Output of a DFT surrogate:

When rhombohedral YCu9In2 [R-3m] is calculated with ML-r2SCAN, the plasma frequency ω_p is 4.6 eV.

When trigonal Sb15ScO24 [P3] is calculated with ML-r2SCAN, the formation energy from the elements is -1.5 eV atom⁻¹.

We ran ML-r2SCAN+rVV10 on Mo5Ge3 (100)/SrTiO3 (110), fit 2 (remark: this method failed a lab check) and found that its interfacial work of separation is 1.5 J/m².

When amorphous La77Ta23 oxide is calculated with ML-r2SCAN (remark: a learned potential made the glass), the DC dielectric constant is 25.

When a-Se-Ge-S-Sb (22 at.% Ge, 19 at.% S and 12 at.% Sb, balance Se) is calculated with ML-r2SCAN+D3 (remark: a learned potential made the glass), the estimated E_gap (excl. tail states) is 1.9 eV.

We ran ML-HSE06 + spin-orbit coupling on the InGaAs (12.5% In)–AlGaAs (93.75% Al) heterointerface on GaAs(001) (remark: this method failed a lab check) and found that its electron barrier from In0.125Ga0.875As into Al0.9375Ga0.0625As is 0.3 eV.

We ran an ML model of the study of adsorption in HSE06 (starting from r2SCAN's structures) on a (130)-oriented surface of orthorhombic Cu2HfIn [Cmcm] and found that its energy of adsorption of OH from the Heyd–Scuseria–Ernzerhof (HSE06) functional is -1.7 eV.

When trigonal Zr4Au7Co [P-3m1] is calculated with ML-r2SCAN, the formation energy from the elements is -0.5 eV atom⁻¹.

We ran ML-HSE06 on a (001)-oriented surface of triclinic silver ditungstate (Ag2W2O7) [P-1] (from the bulk band edges) and found that its valence band maximum below the vacuum level is 7.2 eV.

When LaGa3N2O7 [Aem2] is calculated with ML-r2SCAN+rVV10, the bulk modulus K is 100 GPa.

When a (10-1)-oriented surface of monoclinic K3Ca2GaO6 [C2/m] is calculated with ML-r2SCAN, the valence band maximum below the vacuum level is 3.5 eV.

When a N_O center in monoclinic Fr2Rb3IO6 [C2/m] is calculated with ML-r2SCAN with HSE06 band edges (remark: further charges may be stable), the (0/−) thermodynamic transition level above the valence band edge is 2.5 eV.

We ran ML-HSE06 + spin-orbit coupling on the InAlP (31.25% In)–GaAsP (12.5% P) heterointerface on Zn0.375Cd0.625Se(001) (remark: this method failed a lab check) and found that its electron barrier from In0.3125Al0.6875P into GaAs0.875P0.125 is -0.2 eV.

When monoclinic NaBe2AsH2 [P21/m] is calculated with ML-r2SCAN, the electron effective mass m* is 0.7 m0.

We ran ML-r2SCAN+U+rVV10 on monoclinic BaV10O17 [C2/c] and found that its estimated band gap is 0.4 eV.

When RhSr deposited on HfO2, with 4.5 O/nm² at the interface is calculated with ML-r2SCAN (remark: a learned potential made the glass), the unrelaxed work of separation is 2.9 J/m².